Properties predicted by machine learning for real and hypothetical materials (not first-principles results)

[ML-r2SCAN+rVV10] W(110) on Sr2TiO4(001) (K2NiF4 structure) (remark: this method failed a lab check): work of separation = 1.38 J/m²
[ML-r2SCAN with HSE06 band edges] ZrAl₃/GaN(10-10) stack (remark: this method failed a lab check): electron barrier = 0.72 eV
[ML-DFT-r2SCAN] Sr₇Zr(GaO₃)₆ (space group R-3, no. 148): mean linear thermal expansion at 300 K = 9.2 ppm/K
[ML-r2SCAN+rVV10] 1L-SnS contacted by TaN(110): unrelaxed work of separation = 3.93 J/m²
[ML-DFT-r2SCAN] LaCuCdO₃ (space group P2₁/m, no. 11) (remark: without LO-TO splitting): top optical phonon = 631 cm-1
[ML-DFT-r2SCAN] Hf4TiN6 (space group Cmcm): plasma frequency = 3.04 eV
[ML-r2SCAN+rVV10] AgInSnSe₃ (space group Cmcm, no. 63): bulk modulus = 44.9 GPa
[ML-DFT-r2SCAN] TiNb₄Sn (space group Cmmm, no. 65): plasma frequency = 3.59 eV